formula; method; result
In0.125Al0.5Ga0.375P/AlAs0.125P0.875 heterostructure on a (110) GaAs substrate; ML-HSE06+SOC; estimated band gap Eg of AlAs0.125P0.875 1.99 eV
Al0.5625Ga0.4375Sb/AlAs0.125Sb0.875 on InSb(001); ML-HSE06+SOC; estimated band gap Eg of AlAs0.125Sb0.875 0.624 eV
Si0.59375Ge0.40625/Si0.5Ge0.375Sn0.125 heterostructure on a (110) GaAs substrate; ML-HSE06+SOC; estimated band gap Eg of Si0.5Ge0.375Sn0.125 0.73 eV
In0.4375Ga0.5625As0.1875P0.8125/InP heterostructure on a (110) InP substrate; ML-HSE06+SOC; estimated band gap Eg of InP 1.38 eV
In0.25Al0.75N/AlN on ZnO(0001); ML-HSE06+SOC; estimated band gap Eg of AlN 4.74 eV
In0.4375Al0.125Ga0.4375As/GaAs0.75P0.25 heterostructure on a (001) InP substrate; ML-HSE06+SOC; estimated band gap Eg of GaAs0.75P0.25 0.76 eV
GaAs0.875P0.125/In0.1875Al0.0625Ga0.75P on AlAs0.5P0.5(110); ML-HSE06+SOC; estimated band gap Eg of In0.1875Al0.0625Ga0.75P 2.17 eV
In0.5625Ga0.4375Sb/In0.6875Ga0.3125As heterostructure on a (110) InAs substrate; ML-HSE06+SOC; estimated band gap Eg of In0.6875Ga0.3125As 0.251 eV
Al0.9375Ga0.0625Sb/AlSb heterostructure on a (110) Al0.375Ga0.625Sb substrate; ML-HSE06+SOC; estimated band gap Eg of AlSb 1.47 eV
AlP0.375Sb0.625/In0.875Ga0.125As0.375P0.625 heterostructure on a (001) In0.25Ga0.75P substrate; ML-HSE06+SOC; estimated band gap Eg of In0.875Ga0.125As0.375P0.625 1.06 eV
Al0.0625Ga0.9375As0.9375Sb0.0625/In0.1875Al0.8125P0.875Sb0.125 heterostructure on a (001) GaAs substrate; ML-HSE06+SOC; estimated band gap Eg of In0.1875Al0.8125P0.875Sb0.125 1.76 eV
In0.4375Al0.5625As0.4375P0.5625/Hg0.0625Mg0.9375S heterostructure on a (001) GaSb substrate; ML-HSE06+SOC; estimated band gap Eg of Hg0.0625Mg0.9375S 2.76 eV
Ge/Al0.3125Ga0.6875As on ZnS0.4Te0.6(110); ML-HSE06+SOC; estimated band gap Eg of Al0.3125Ga0.6875As 1.23 eV
In0.5625Ga0.4375Sb/In0.1875Al0.375Ga0.4375Sb on In0.8125Al0.1875Sb(001); ML-HSE06+SOC; estimated band gap Eg of In0.1875Al0.375Ga0.4375Sb 0.454 eV
In0.8125Ga0.1875As/Hg0.625Cd0.375S on InP(001); ML-HSE06+SOC; estimated band gap Eg of Hg0.625Cd0.375S 0.92 eV
ZnTe/GaAs heterostructure on a (001) ZnTe substrate; ML-HSE06+SOC; estimated band gap Eg of GaAs 0.333 eV
In0.9375Al0.0625As0.6875Sb0.3125/In0.25Al0.1875Ga0.5625Sb heterostructure on a (001) Al0.1875Ga0.8125Sb substrate; ML-HSE06+SOC; estimated band gap Eg of In0.25Al0.1875Ga0.5625Sb 0.70 eV
Ge/In0.1875Al0.375Ga0.4375As on Al0.375Ga0.625As(001); ML-HSE06+SOC; estimated band gap Eg of In0.1875Al0.375Ga0.4375As 1.59 eV
In0.25Ga0.75Sb/In0.125Al0.8125Ga0.0625Sb on InAs(001); ML-HSE06+SOC; estimated band gap Eg of In0.125Al0.8125Ga0.0625Sb 1.28 eV
Hg0.4375Cd0.5625S0.0625Se0.9375/AlSb heterostructure on a (110) InAs substrate; ML-HSE06+SOC; estimated band gap Eg of AlSb 1.36 eV
In0.5Ga0.5P0.75Sb0.25/In0.4375Al0.5625As0.1875P0.8125 on AlP(001); ML-HSE06+SOC; estimated band gap Eg of In0.4375Al0.5625As0.1875P0.8125 1.75 eV
GaAs0.0625P0.9375/Al0.9375Ga0.0625As0.375P0.625 on GaAs(001); ML-HSE06+SOC; estimated band gap Eg of Al0.9375Ga0.0625As0.375P0.625 1.88 eV
Hg0.4375Cd0.5625S/MgSe0.9375Te0.0625 heterostructure on a (001) InAs substrate; ML-HSE06+SOC; estimated band gap Eg of MgSe0.9375Te0.0625 3.06 eV
ZnS0.1875Te0.8125/InAs heterostructure on a (110) InP substrate; ML-HSE06+SOC; estimated band gap Eg of InAs 0.356 eV